crystal	method	remark	low-frequency dielectric constant
amorphous 44.2ZnO–16.9In₂O₃–26SnO₂–13Al₂O₃ (mol%)	ML-DFT-r2SCAN	a learned potential made the glass	13.6
amorphous Ta34La31Si25Te10 oxide	ML-DFT-r2SCAN	a learned potential made the glass	15.6
amorphous 96.9BaO–3.1Sc₂O₃ (mol%)	ML-DFT-r2SCAN	a learned potential made the glass	17.8
a-Al₀.₅₄Y₀.₃₂Sr₀.₁₄O₀.₉₂N₀.₃₄	ML-DFT-r2SCAN	a learned potential made the glass	13.3
amorphous 61.3B₂O₃–38.7SiO₂ (mol%)	ML-DFT-r2SCAN	a learned potential made the glass	3.64
amorphous 60.5Y₂O₃–31.9SiO₂–7.6Al₂O₃ (mol%)	ML-DFT-r2SCAN	a learned potential made the glass	14.9
amorphous 75CaO–25Y₂O₃ (mol%)	ML-DFT-r2SCAN	a learned potential made the glass	15.5
amorphous 63.9SiO₂–21.1Al₂O₃–8.2Ga₂O₃–6.8Nb₂O₅ (mol%)	ML-DFT-r2SCAN	a learned potential made the glass	6.25
a-Si₀.₈₆Y₀.₀₇Al₀.₀₇O₁.₄₀₄N₀.₃₅₁	ML-DFT-r2SCAN	a learned potential made the glass	5.75
a-B₂₉Te₇₁	ML-DFT-r2SCAN	a learned potential made the glass	17.5
amorphous W56Ta30Ti8Nb6 oxide	ML-DFT-r2SCAN	a learned potential made the glass	14.2
a-As₃₂Sb₁₆Te₅₂	ML-DFT-r2SCAN	a learned potential made the glass	32.1
a-Si₀.₇₃Al₀.₂Ca₀.₀₇O₀.₆₂₉N₀.₈₀₁	ML-DFT-r2SCAN	a learned potential made the glass	8.0
amorphous 39.5Al₂O₃–21.8Y₂O₃–38.7SiO₂ (mol%)	ML-DFT-r2SCAN	a learned potential made the glass	9.7
amorphous 62.1HfO₂–22.8Al₂O₃–15.2Ta₂O₅ (mol%)	ML-DFT-r2SCAN	a learned potential made the glass	15.6
amorphous Cu88Ge7Ti5 oxide	ML-DFT-r2SCAN	a learned potential made the glass	13.7
a-Al₀.₆₄Pb₀.₂₈Zr₀.₀₈O₀.₉₃₃N₀.₃₁₁	ML-DFT-r2SCAN	a learned potential made the glass	14.3
amorphous 62La₂O₃–38Ga₂O₃ (mol%)	ML-DFT-r2SCAN	a learned potential made the glass	20.5
a-Ta₀.₉₅Al₀.₀₅O₂.₁₃₃N₀.₂₁₁	ML-DFT-r2SCAN	a learned potential made the glass	19.4
amorphous 81.6HfO₂–6.1Lu₂O₃–5.6Al₂O₃–6.7ZrO₂ (mol%)	ML-DFT-r2SCAN	a learned potential made the glass	18.0
amorphous 51.6Sc₂O₃–26.2SrO–12.3Nb₂O₅–9.8ZrO₂ (mol%)	ML-DFT-r2SCAN	a learned potential made the glass	19.8
amorphous La62Sr21Si17 oxide	ML-DFT-r2SCAN	a learned potential made the glass	19.9
amorphous 23.4In₂O₃–38.3SnO₂–18.4La₂O₃–19.9WO₃ (mol%)	ML-DFT-r2SCAN	a learned potential made the glass	17.8
a-As₁₀Se₈₂Te₈	ML-DFT-r2SCAN	a learned potential made the glass	10.9